Surrogate-model predictions

Within surrogate r²SCAN, migration of the N interstitial in zinc oxide (ZnO) (charge state 0) is found to have a migration barrier of 1.64 eV.

Ag migration by the interstitial mechanism in ZrO2 in P21/c (monoclinic, charge 0) was studied in surrogate r²SCAN, where its migration barrier equals 1.95 eV.

Within ML-predicted HSE06, Li on Hf's site next to Sn on Hf's site in HfO2 in Pca21 is found to have a binding energy (positive if they attract) (Li_Hf(-3) + Sn_Hf(0) → Li_Hf–Sn_Hf(-3)) of 0.22 eV.

Within ML-r²SCAN, migration of the S interstitial in zinc telluride (ZnTe) (charge state 0) is found to have a migration barrier of 0.61 eV.

Within ML-HSE06, a Co–Li defect pair (Co(i)–Li(i)) in silicon (Si) is found to have a binding energy (positive if they attract) (Co_i(0) + Li_i(+1) → Co_i–Li_i(+1)) of 0.13 eV.

Nb on Ti's site next to Sr on Ti's site in rutile TiO2 in P42/mnm was studied in ML-HSE06 (remark: shallow levels aren't counted), where its transition level above valence band (-1/-2) equals 3.24 eV.

Within estimated HSE06, Bi on Si's site next to C on Si's site in 4H-SiC in P63mc is found to have a binding energy (positive if they attract) (Bi_Si(-1) + C_Si(0) → Bi_Si–C_Si(-1)) of 0.53 eV.

Within ML-estimated HSE06, a vacancy–O defect pair (V(Al)–O(i)) in alpha-alumina in R-3c, rhombohedral (remark: shallow levels aren't counted) is found to have a transition level below conduction band (+1/0) of 6.87 eV.

Within estimated HSE06, a La–Ga defect pair (La(Ga)–Ga(i)) in gallium nitride (GaN) is found to have a binding energy (positive if they attract) (Fermi level at the valence band's top) of 0.78 eV.

Within ML-estimated r²SCAN, Ni migration by the interstitial mechanism in Ga2O3 in C2/m (β-phase, charge 0) is found to have a migration barrier of 0.33 eV.

Within estimated HSE06, F on O's site next to Se on O's site in HfZrO4 in Pc (an ordered alloy) (remark: shallow levels aren't counted) is found to have a transition level above valence band (+7/+5) of 0.59 eV.

A Zn–Zr defect pair (Zn(Si)–Zr(Si)) in alpha-quartz silica was studied in ML-HSE06, where its binding energy (positive if they attract) (between neutral defects) equals 1.02 eV.

Ge on Ga's site next to Mg on Ga's site in zinc-blende GaAs in F-43m was studied in ML-predicted HSE06, where its binding energy (positive if they attract) (Fermi level at mid-gap) equals 0.29 eV.

Within surrogate HSE06, a vacancy–K defect pair (V(N)–K(i)) in beta-silicon nitride is found to have a binding energy (positive if they attract) (Fermi level at the conduction band's bottom) of 1.9 eV.

Within estimated HSE06, Li on Mg's site next to Se on O's site in MgO in Fm-3m (remark: shallow levels aren't counted) is found to have a transition level above valence band (0/-1) of 1.87 eV.

An In–Sb defect pair (In(B)–Sb(B)) in cubic boron nitride was studied in estimated HSE06 (remark: shallow levels aren't counted), where its transition level above valence band (0/-1) equals 5.6 eV.

A B–Ca defect pair (B(Ge)–Ca(Ge)) in α-quartz germanium dioxide in P3_121, trigonal was studied in estimated HSE06, where its binding energy (positive if they attract) (B_Ge(-1) + Ca_Ge(0) → B_Ge–Ca_Ge(-1)) equals 1.43 eV.

A Fe–P defect pair (Fe(Si)–P(Si)) in sinoite (disilicon dinitride oxide) was studied in surrogate HSE06 (remark: shallow levels aren't counted), where its transition level above valence band (-1/-3) equals 5.87 eV.

Within surrogate HSE06, migration of the Si interstitial in cubic boron arsenide (BAs) in F-43m, cubic (zinc-blende, charge state +4) is found to have a migration barrier of 2.58 eV.

Nb migration by the vacancy mechanism in ZnS in F-43m (zinc-blende, on Zn's site, paired with a vacancy of Zn, charge -1) was studied in ML-estimated r²SCAN, where its migration barrier equals 1.61 eV.